These calculated values have been blurred a little, so none is exact.

For an Al0.75Ga0.25As0.625Sb0.375/InxGa1−xAs (x = 0.25) heterostructure, (001) orientation, at the in-plane lattice constant of InP, we find the approximate HSE06+SOC barrier height for electrons going from Al0.75Ga0.25As0.625Sb0.375 to In0.25Ga0.75As to be about -0.91 eV.
Using approximate HSE06+SOC, we find that the barrier height for electrons going from Hg0.125Mg0.875S0.5625Te0.4375 to InAs for a Hg0.125Mg0.875S0.5625Te0.4375/InAs heterostructure, (110) orientation, at the in-plane lattice constant of InAs (remark: this method failed a lab check: barrier for electrons) is -0.91 eV.
For a system consisting of an AlAs1−xSbx (x = 0.75)/InxAl1−xAs (x = 0.4375) heterostructure, (001) orientation, at the in-plane lattice constant of InP, the approximate HSE06+SOC barrier height for electrons going from AlAs0.25Sb0.75 to In0.4375Al0.5625As is -0.21 eV.
The approximate HSE06+SOC value of the barrier height for electrons going from In0.9375Al0.0625As to AlAs0.6875Sb0.3125 for In0.9375Al0.0625As/AlAs0.6875Sb0.3125 on InP(001) is about 0.82 eV.
System: an In0.5Al0.5As0.375Sb0.625/AlSb heterostructure, (001) orientation, at the in-plane lattice constant of InAs; functional: approximate HSE06+SOC; barrier height for electrons going from In0.5Al0.5As0.375Sb0.625 to AlSb: 0.6 eV.
Next is an InAs/AlSb heterostructure, (001) orientation, at the in-plane lattice constant of AlSb, where approximate HSE06+SOC puts the barrier height for electrons going from InAs to AlSb at about 1.3 eV.
Approximate HSE06+SOC barrier height for electrons going from Zn0.5625Cd0.4375S0.25Te0.75 to Hg0.4375Cd0.5625S0.6875Te0.3125 for a Zn0.5625Cd0.4375S0.25Te0.75/Hg0.4375Cd0.5625S0.6875Te0.3125 heterostructure, (001) orientation, at the in-plane lattice constant of ZnTe: about -0.99 eV.
Question: For a PbZrO3/SrSnxTi1−xO3 (x = 0.75) heterostructure, (001) orientation, at the in-plane lattice constant of SrHfO3 (remark: this method failed a lab check: barrier for electrons), what is the barrier height for electrons going from PbZrO3 to SrSn0.75Ti0.25O3 in approximate dielectric-dependent hybrid+SOC? Answer: about 0.0 eV.
The barrier height for electrons going from PbHfO3 to Ba0.5Pb0.5Sn0.5Ti0.5O3 that approximate dielectric-dependent hybrid+SOC assigns to a PbHfO3/Ba0.5Pb0.5Sn0.5Ti0.5O3 heterostructure, (001) orientation, at the in-plane lattice constant of PbHfO3 (remark: this method failed a lab check: barrier for electrons) is 0.0 eV.
